Calculated results with some random noise added

approximate HSE06 predicts that a Ca–Al defect pair (CaHf–AlHf) in m-HfO2 (remark: the host may rearrange around Al_Hf–Ca_Hf(0); the host may rearrange around Al_Hf–Ca_Hf(-1)) has a charge-state transition level (0/−1) under the CBM of 5.28 eV. approximate HSE06 predicts that a H–Ge defect pair (H_i–Ge_Si) in 4H-SiC [P6_3mc, #186] has a binding energy Eb (EF at midgap, positive = bound) of 0.09 eV. approximate HSE06 gives a Ca–Be defect pair (CaGa–BeGa) in β-Ga2O3 [C2/m, #12] a binding energy Eb (EF at the CBM, positive = bound) of -0.13 eV. approximate HSE06 gives a vacancy–Cl defect pair (VO–ClO) in sapphire (Al2O3) a binding energy Eb (Cl_O^+1 + V_O^0 → (Cl_O–V_O)^+1, positive = bound) of 0.38 eV.